* Pm-3m YbPd(110) contact on R-3 La₄Ti₃O₁₂(0001): ML-r2SCAN+rVV10 with HSE06 band edges (remark: this method failed a lab check) electron barrier 0.38 eV
* Im-3m Ta(110) contact on Fm-3m Tl₂PtCl₆(110): ML-r2SCAN+rVV10 with HSE06 band edges (remark: this method failed a lab check) electron barrier 0.28 eV
* Fm-3m Cu(111) contact on P4/nmm SnO(001): ML-r2SCAN+rVV10 with HSE06 band edges (remark: this method failed a lab check) electron barrier -0.24 eV
* P6₃/mmc Ti₂InN(0001) contact on F-43m GaN(110): ML-r2SCAN+rVV10 with HSE06 band edges (remark: this method failed a lab check) electron barrier 0.51 eV
* Fm-3m Ac(110) on P4/mmm Ca3BN3(110): ML-r2SCAN+rVV10 with HSE06 band edges (remark: this method failed a lab check) electron barrier -0.12 eV
* Pnma Ir₂Si(010) contact on Cmc2₁ Ge₂ON₂(110): ML-r2SCAN+rVV10 with HSE06 band edges (remark: this method failed a lab check) electron barrier 1.70 eV
* Fd-3m LaMg2(100) on R-3m Bi2Te3(0001): ML-r2SCAN+rVV10 with HSE06 band edges (remark: this method failed a lab check) electron barrier -0.56 eV
* Pnma PtSi(101) contact on Cmcm La₃TaO₇(110): ML-r2SCAN+rVV10 with HSE06 band edges (remark: this method failed a lab check) electron barrier 2.40 eV
* P6₃/mmc Be(10-10) contact on P-31m PbSb₂O₆(11-20): ML-r2SCAN+rVV10 with HSE06 band edges (remark: this method failed a lab check) electron barrier 0.48 eV
* Fm-3m Al(100) contact on P4₂/nmc Zn₃P₂(100): ML-r2SCAN+rVV10 with HSE06 band edges (remark: this method failed a lab check) electron barrier 0.72 eV
* Fm-3m NdTe(100) on P42/nmc ZrO2(101): ML-r2SCAN+rVV10 with HSE06 band edges (remark: this method failed a lab check; 4f levels left out) electron barrier 0.65 eV
* Fd-3m ZrW₂(110) contact on Pmn2₁ Cu₂MgSiSe₄(110): ML-r2SCAN+rVV10 with HSE06 band edges (remark: this method failed a lab check) electron barrier 1.01 eV
* Fd-3m LiZn(100) contact on R-3m ScAlCO(10-11): ML-r2SCAN+rVV10 with HSE06 band edges (remark: this method failed a lab check) electron barrier 0.52 eV
* Pm-3m NdHg(110) on P-4m2 AlGaAs2(100) [zincblende (110)]: ML-r2SCAN+rVV10 with HSE06 band edges (remark: this method failed a lab check; 4f levels left out) electron barrier 0.80 eV
* P6₃/mmc Zr₃Al₃C₅(0001) contact on Fd-3m Y₂Ti₂O₇(100): ML-r2SCAN+rVV10 with HSE06 band edges (remark: this method failed a lab check) electron barrier 0.55 eV
* I41/amd Sn(110) on Amm2 La4O4Se3(110): ML-r2SCAN+rVV10 with HSE06 band edges (remark: this method failed a lab check) electron barrier 0.71 eV
* P6₃/mmc C(0001) contact on Fm-3m PbS(100): ML-r2SCAN+rVV10 with HSE06 band edges (remark: this method failed a lab check) electron barrier 0.34 eV
* Pm-3m Pd₃Sn(100) contact on F-43m ZnS(110): ML-r2SCAN+rVV10 with HSE06 band edges (remark: this method failed a lab check) electron barrier 1.59 eV
* P63/mmc Ru(10-10) on C2/m BaBiO3(001): ML-r2SCAN+rVV10 with HSE06 band edges (remark: this method failed a lab check) electron barrier -0.03 eV
* P6/mmm LaCu₂(10-11) contact on P2₁3 RuSi(110): ML-r2SCAN+rVV10 with HSE06 band edges (remark: this method failed a lab check) electron barrier 0.45 eV
* Cmcm ZrSi(111) contact on P6₃/mmc MgMoN₂(0001): ML-r2SCAN+rVV10 with HSE06 band edges (remark: this method failed a lab check) electron barrier 1.48 eV
* Fm-3m Rh(100) contact on I222 Ag₂BaSnS₄(001), lattice match 3: ML-r2SCAN+rVV10 with HSE06 band edges (remark: this method failed a lab check) electron barrier 1.11 eV
* Pm-3m YZn(110) contact on Pbcn AlTaO₄(001), lattice match 2: ML-r2SCAN+rVV10 with HSE06 band edges (remark: this method failed a lab check) electron barrier 0.51 eV
* P-3m1 PtSe2(0001) on R-3m Sb2Te2Se(0001): ML-r2SCAN+rVV10 with HSE06 band edges (remark: this method failed a lab check) electron barrier 0.10 eV